Estimates for ideal, clean interfaces

Crystal	Method	Remark	Ideal work of separation [J m-2]
film of orthorhombic Ir3Si4 (100) on tetragonal AlGaAs2 (001) [zincblende (100)]	ML-predicted r2SCAN+rVV10	this method failed a lab check: work of separation	1.9
Cmc21 K2S3(110) on Pm-3m Na3OCl(110)	ML-predicted r2SCAN+rVV10	-	0.4
interface between Pt (001) and V-ended V2AlC (0001)	ML-predicted r2SCAN+rVV10	this method has passed no lab check, and failed one on pairs that react	6.1
film of CsCl-type TbZn (110) on rhombohedral Ga2O3 (01-12)	ML-predicted r2SCAN+rVV10	this method failed a lab check: work of separation	2.5
film of hexagonal MgB2 (10-10) on bcc Na (110)	ML-predicted r2SCAN+rVV10	-	1.5
film of tetragonal AuI (001) on rock-salt NaH (100)	ML-predicted r2SCAN+rVV10	-	0.2
film of tetragonal ZnSnP2 (110) on cubic ZnAl2O4 (110)	ML-predicted r2SCAN+rVV10	-	1.1
Cmce P(010) on Pnma SrSnO3(001)	ML-predicted r2SCAN+rVV10	-	0.6
film of rhombohedral RbLuO2 (0001) on hexagonal CdSe (10-10)	ML-predicted r2SCAN+rVV10	-	0.3
film of cubic YPd3 (110) on cubic Mo3Ga (110)	ML-predicted r2SCAN+rVV10	-	4.4
Fm-3m Au(100) on Pm-3n Mo3Ge(111)	ML-predicted r2SCAN+rVV10	-	3.4
film of hexagonal Pd2Si (10-10) on SnSe (010) (Cmcm)	ML-predicted r2SCAN+rVV10	this method failed a lab check: work of separation	1.2
film of marcasite-type NiSb2 (010) on cubic La (100)	ML-predicted r2SCAN+rVV10	-	2.3
film of rhombohedral La4Ti3O12 (0001) on rhombohedral MgTiO3 (01-12)	ML-predicted r2SCAN+rVV10	-	1.3
film of CsCl-type ThTe (111) on cubic ZnAl2O4 (111)	ML-predicted r2SCAN+rVV10	this method failed a lab check: work of separation	3.6
film of MAX-phase Ti2GaN (10-10) on tetragonal CuAu (101)	ML-predicted r2SCAN+rVV10	-	2.2
Pnma Pd3B(001) on Fm-3m Co2MnSi(110)	ML-predicted r2SCAN+rVV10	-	3.8
film of B2 PrMg (110) on cubic Cu3TaSe4 (100)	ML-predicted r2SCAN+rVV10	this method failed a lab check: work of separation	1.6
film of bcc Ta (110) on tetragonal FeF2 (101)	ML-predicted r2SCAN+rVV10	this method failed a lab check: work of separation	2.2
film of hexagonal PtSb (10-10) on P-AuBr (001)	ML-predicted r2SCAN+rVV10	this method failed a lab check: work of separation	0.3
film of hexagonal Ti (0001) on cubic LiZn (110)	ML-predicted r2SCAN+rVV10	-	2.8
film of delafossite PtCoO2 (0001) on tetragonal Hf3Te2 (001)	ML-predicted r2SCAN+rVV10	-	2.3
film of Chevrel-phase Mo3Te4 (01-12) on bcc V (111)	ML-predicted r2SCAN+rVV10	-	2.7
film of tetragonal TiAlN2 (001) [rock salt (100)] on tetragonal Sn (101)	ML-predicted r2SCAN+rVV10	-	1.4